Estimates, from a fitted model

# ML-estimated E_g [electron-volts]; ML-estimated enthalpy of formation ΔH_f [eV/atom]; ML-estimated melting point [K]
Nd₀.₇Ce₀.₃CuTeO | 1.6 -1.99 1689
F$_6$SSi$_2$ | 7.0 -3.00 433
GaAs0.62Sb0.38 | 0.8 -0.33 1158
orthorhombic Mn$_{0.4}$Zn$_{0.6}$GeN$_2$ (Pna2$_1$) | 2.7 -0.38 1590
NdZn$_{0.5}$Mg$_{0.5}$AsO | 1.9 -2.10 1877
Ag$_{0.7}$Na$_{0.3}$ScO$_2$ | 3.9 -2.66 1780
Sr2LuIrO6 | 0.75 -2.64 2166
trigonal Cs$_3$F$_9$Sb$_2$ (P$\bar{3}$m1) | 5.2 -2.71 727
KAg$_{2.55}$Yb$_{0.45}$O$_2$ | 2.0 -1.15 1182
LiTi$_{1.94}$In$_{0.06}$O$_4$ | 0.9 -3.08 1821
Tl$_2$In$_{0.2}$Al$_{0.8}$GaTe$_4$ | 1.1 -0.46 1032
KLaPtO4 | 2.0 -2.14 1683
Cd0.1Zn0.9P2 | 2.0 -0.35 1176
Cs$_2$AgBiBr$_{4.82}$I$_{1.18}$ | 2.2 -1.21 819
cerium(III) oxyfluoride | 3.1 -4.15 2379
BaY$_{0.1}$La$_{1.9}$Ti$_3$O$_{10}$ | 3.4 -3.55 1925
MnNa$_3$O$_7$SiV | 2.6 -2.49 1206
BaGd$_2$O$_4$ | 4.9 -3.56 2295
Eu0.97Sr0.03Zn2Sb2 | 0.45 -0.60 1209
KLaSi$_{0.8}$Ge$_{0.2}$S$_4$ | 3.7 -1.67 1341
CdSb$_2$Si | 1.0 -0.03 824
Na$_2$SiTe$_3$ | 1.7 -0.67 826
Ag$_2$Ga$_2$S$_6$Si | 3.1 -0.72 1139
CsPbBr$_{2.72}$Cl$_{0.28}$ | 2.4 -1.44 799